To the reader: each result here is what a machine-learned model estimates the named functional would give, not a calculation or measurement. Some random noise has been added.

[ML-estimated r2SCAN] The segregation energy for a substitutional Sn atom at the Nb (bcc)/SiGe(001) interface (remark: an idealized interface) is about -0.7 eV.
The ML-estimated r2SCAN functional places the energy of segregation (dopant at the optimal interface site minus dopant in the semiconductor) for the Cu_i defect at the boundary between Ge(111) and a film of HfC (remark: an idealized interface) at about -2.1 eV.
Within ML-estimated r2SCAN, the segregation energy (best interface site versus semiconductor bulk, negative values favour pile-up) for F at an interstitial site sitting between the Os (hcp) film and the Ge(110) surface (remark: an idealized interface) comes to -0.81 eV.
The ML-estimated r2SCAN result for the segregation energy (dopant energy at the best interface site minus that inside the semiconductor) of a single B atom replacing Ge at the boundary between Ge(001) and a film of C49-TiSi2 (remark: an idealized interface) is -0.7 eV.
